Surrogate-model predictions

I4/mcm CsN₃ (100) on P6₃/mmc TlInS₂ (0001) by surrogate r²SCAN+rVV10 → work of separation per unit area 0.3 J/m2
Cmcm CaAg(001) on P63/mmc Cd(0001) by surrogate r²SCAN+rVV10 → work of separation per unit area 1.5 J/m2
Fm-3m PbSe(110) on I-42d AgGaTe2(101) by surrogate r²SCAN+rVV10 → work of separation per unit area 0.5 J/m2
P3̄m1 SnS₂ (0001) on Fm3̄m Mg₂Ge (110) by surrogate r²SCAN+rVV10 → work of separation per unit area 0.8 J/m2